Machine-learning estimates, not calculations

RuO2 (110) (P4_2/mnm)/TaRu (110) (P4/mmm) interface by ML-predicted r2SCAN+rVV10 => work of separation (WoS) 4.4 J/m^2
P63/mmc TiSe(10-10) on P-3m1 MgBr2(0001) by ML-predicted r2SCAN+rVV10 (remark: this method failed a lab check: work of separation) => work of separation (WoS) 0.2 J/m^2
TaIr3 (100) (Pm-3m)/Na (110) (Im-3m) interface by ML-predicted r2SCAN+rVV10 => work of separation (WoS) 1.7 J/m^2
Ge (100) (Fd-3m)/AlP (110) (F-43m) interface by ML-predicted r2SCAN+rVV10 => work of separation (WoS) 1.4 J/m^2
Cu3NbSe4 (110) (P-43m)/CdP2 (100) (Pna2_1) interface by ML-predicted r2SCAN+rVV10 => work of separation (WoS) 0.8 J/m^2
HfC (100) (Fm-3m)/VB (111) (Cmcm) interface by ML-predicted r2SCAN+rVV10 => work of separation (WoS) 3.7 J/m^2
TaN (10-11) (P-62m)/Cu (100) (Fm-3m) interface by ML-predicted r2SCAN+rVV10 => work of separation (WoS) 2.8 J/m^2
Co2Si (101) (Pnma)/Sb2TeSe2 (0001) (R3m) interface by ML-predicted r2SCAN+rVV10 (remark: this method failed a lab check: work of separation) => work of separation (WoS) 1.5 J/m^2
Si3Ge (110) (P-4m2) [diamond structure (100)]/SrWO4 (001) (I4_1/a) interface by ML-predicted r2SCAN+rVV10 => work of separation (WoS) 1.4 J/m^2
P42/mnm RuIn3(101) on Fm-3m ZrO2(110) by ML-predicted r2SCAN+rVV10 => work of separation (WoS) 0.9 J/m^2
Fm-3m Pd(110) on I4/mcm Cr5B3(101) by ML-predicted r2SCAN+rVV10 => work of separation (WoS) 4.8 J/m^2
Ti5Si3 (0001) (P6_3/mcm)/ZnS (111)B (F-43m) interface by ML-predicted r2SCAN+rVV10 (remark: this method failed a lab check: work of separation) => work of separation (WoS) 2.2 J/m^2
Au (111) deposited on YSi (010) (CrB structure) by ML-predicted r2SCAN+rVV10 (remark: this method has passed no lab check, and failed one on pairs that react) => interfacial cleavage energy 2.5 J/m^2
HgIn (01-12) (R-3m)/Mo3B2 (100) (P4/mbm) interface by ML-predicted r2SCAN+rVV10 => work of separation (WoS) 2.6 J/m^2
Nb3Au (110) (Pm-3n)/LaNi2 (110) (Fd-3m) interface by ML-predicted r2SCAN+rVV10 => work of separation (WoS) 4.2 J/m^2
P63/mmc Nb2GaC(0001) on F-43m CuI(110) by ML-predicted r2SCAN+rVV10 (remark: this method failed a lab check: work of separation) => work of separation (WoS) 2 J/m^2
Ir (001) deposited on Si-terminated Mo3Si (110) (A15 structure) by ML-predicted r2SCAN+rVV10 (remark: this method has passed no lab check, and failed one on pairs that react) => interfacial cleavage energy 5.1 J/m^2
Pt (111) (Fm-3m)/Ta2C (0001) (P-3m1) interface by ML-predicted r2SCAN+rVV10 => work of separation (WoS) 6.2 J/m^2
Be (0001) (P6_3/mmc)/Ta2N (11-2-1) (P-31m) interface by ML-predicted r2SCAN+rVV10 => work of separation (WoS) 3.8 J/m^2
Ba2ZnAs2 (010) (Ibam)/InGaO3 (10-12) (P6_3/mmc) interface by ML-predicted r2SCAN+rVV10 => work of separation (WoS) 1.1 J/m^2
YI3 (0001) (R-3)/ZnS (10-10) (P6_3mc) interface by ML-predicted r2SCAN+rVV10 => work of separation (WoS) 0.2 J/m^2
AgBr (100) (Fm-3m)/MgAl2C2 (10-11) (P-3m1) interface by ML-predicted r2SCAN+rVV10 => work of separation (WoS) 0.9 J/m^2
F-43m ZnSe(110) on Cmce KO(110) by ML-predicted r2SCAN+rVV10 => work of separation (WoS) 0.4 J/m^2
Ti2N (110) (P4_2/mnm)/Nb4O5 (201) (P4_2/nmc) interface by ML-predicted r2SCAN+rVV10 => work of separation (WoS) 3.1 J/m^2